Throughout this document, values are a machine-learned model's estimates of what the named functional would produce, not calculations or measurements. Some random noise has been added.

System: a nearest-neighbor O_{N}–Cr_{i} pair in h-BN (P63/mmc, #194); functional: estimated HSE06; binding energy of the complex (positive means attraction) for neutral defects: 1.05 eV.
The estimated HSE06 binding energy (positive if they attract) (between neutral defects) for a vacancy of O next to interstitial Zr in ceria (CeO2) (Fm-3m) is 1.53 eV.
Estimated HSE06 pairing energy (neutral pair from neutral constituents, positive if bound) for an aluminum–fluorine defect pair (Al_{In}–F_{i}) in ZB InP: 0.7 eV.
Q: What is the estimated HSE06 pairing energy (neutral pair from neutral constituents, positive = bound) for a Pd_Si-P_O pair in zircon (ZrSiO4)? A: about 6.3 eV.
The estimated HSE06 value of the complex binding energy (isolated defects minus complex) for neutral defects for a Zn interstitial defect complexed with Cu incorporated on the Mg sublattice in magnesia is 7.3 eV.
Note on the chlorine–molybdenum complex (Cl(S)–Moᵢ) in zinc-blende ZnS (F4̄3m): E_bind (isolated defects minus complex) for neutral pair from neutral constituents with estimated HSE06 is about 0.6 eV.
The estimated HSE06 pairing energy (isolated defects minus complex) for neutral defects for substitutional Ti paired with substitutional Re in diamond (C) is about 1.3 eV.
The estimated HSE06 value of the pair binding energy (positive if bound) for neutral pair from neutral constituents for the Cu-Se pair (Cu_i–Se_O) in rutile tin dioxide is 0.07 eV.
With the estimated HSE06 functional, the binding energy (positive if they attract) (between neutral defects) for a vacancy of O next to Ge on Ti's site in tetragonal SrTiO3 (I4/mcm) works out to 0.3 eV.
As for the hydrogen-sodium pair (Hᵢ–Naᵢ) in wurtzite AlN, the E_bind (isolated defects minus complex) for neutral defects with estimated HSE06 comes out at 1.99 eV.
Property: pair binding energy (neutral defects, positive means attraction); system: interstitial Cl next to interstitial Pd in α-Al2O3 (R-3c); estimated HSE06 value: 5.2 eV.
For the (Li_i + C_i) complex in cuprite Cu2O, the estimated HSE06 binding energy (positive if they attract) (between neutral defects) is about 2.1 eV.
In the estimated HSE06 description of the F_i-Ni_i complex in B3 AlAs, the binding energy (positive if they attract) (between neutral defects) is about 1.4 eV.
